Output of a DFT surrogate for known or invented materials (not first-principles results)

| Crystal | Space group | Functional | Remark | ω_max(Γ) [cm-1] |
|---|---|---|---|---|
| Cu2BaGeTe2S2 | P-1 | ML-r²SCAN+rVV10 | without LO-TO splitting | 358 |
| monoclinic Ca7Mg2N6 | C2/m | ML-r²SCAN+rVV10 | without LO-TO splitting | 579 |